Estimates only: a machine-learned model predicted what each named method would give, and no value below is a calculation or measurement. Some random noise has been added.

If surrogate HSE06 is used for the As_O substitutional defect and substitutional Ge on the Hf site on neighbouring sites in HfSiO4, the resulting pair binding strength (energy by which the neutral pair lies below its separate neutral constituents) is 2.34 eV.
System: the first-neighbour pair formed by C on the O sublattice and Br on the O sublattice in cuprite Cu2O; functional: surrogate HSE06; binding energy (drop in energy from two distant neutral defects to one neutral pair): 2.2 eV.
Method: surrogate HSE06; property: neutral-pair binding energy; structure: F at an interstitial site as a nearest neighbour of interstitial F in rutile GeO2; value: 1.6 eV.
Modelling monolayer WS2 with the O-on-S substitution sitting right next to a single Ta atom replacing W with surrogate HSE06, one finds that the pair dissociation energy (energy needed to split the neutral pair into isolated neutral defects) is 0.50 eV.
According to surrogate HSE06, the defect-defect binding energy for the Ti_i defect directly beside As on the Hf sublattice in polar orthorhombic HfO2 (remark: all defects neutral) equals about 4.4 eV.
Modelling the nearest-neighbour pair of an adsorbed Mo atom and Cl occupying one Se site in monolayer MoSe2 (remark: all defects neutral) with surrogate HSE06, one finds that the defect-pair binding energy is 2.3 eV.
According to surrogate HSE06, the neutral-state binding energy for a defect pair in wurtzite AlN with the B_i defect next to an extra H atom between lattice sites equals about 2.5 eV.
The short answer is that the surrogate HSE06 binding energy (cost of moving the two defects far apart, all species neutral) for GeO2 (P3121) with substitutional Au on the Ge site sitting right next to a vacant Ge site is 3.1 eV.
The surrogate HSE06 result for the binding energy of an extra C atom between lattice sites paired with the Ag_i defect at nearest-neighbour distance in θ-Al2O3 (remark: all defects neutral) is about 3.3 eV.
Going by surrogate HSE06, the defect-pair binding energy for one Pd atom in place of a host Zn atom and an interstitial Zn atom in adjacent positions in the wurtzite ZnO lattice (remark: all defects neutral) should be 3.02 eV.
When the first-neighbour pair formed by Sb substituting for S and one vanadium atom in place of a host W atom in bulk 2H-WS2 is treated with surrogate HSE06, the binding energy (neutral pair relative to its separate neutral parts, positive if bound) is about 0.3 eV.
In this work, the neutral complex binding energy for a defect pair in monolayer WSe2 with an added Na atom on top of the layer next to substitutional Bi on the Se site at the surrogate HSE06 level is 1.8 eV.
Entry for interstitial O in the first coordination shell of substitutional Co on the Sn site in rutile SnO2: surrogate HSE06 complex binding energy (sum of the two neutral formation energies minus that of the neutral pair) = about 1.0 eV.
For the nearest-neighbour configuration of Sb at a site normally held by O and an interstitial Li atom in SnO (P4/nmm) (remark: all defects neutral), the pair binding energy at the surrogate HSE06 level of theory is 1.0 eV.
Within surrogate HSE06, the neutral binding energy (referenced to the two isolated neutral defects, positive if pairing is favoured) for the nearest-neighbour configuration of interstitial Na and N on the O sublattice in litharge-type SnO comes to 0.9 eV.
The surrogate HSE06 result for the binding energy of Ag on the Hf sublattice immediately neighbouring an interstitial Mn atom in HfSiO4 (remark: all defects neutral) is about 6.8 eV.
Turning to the O interstitial adjacent to an extra Co atom between lattice sites in orthorhombic Si2N2O, the surrogate HSE06 neutral binding energy (referenced to the two isolated neutral defects, positive if pairing is favoured) amounts to 4.0 eV.
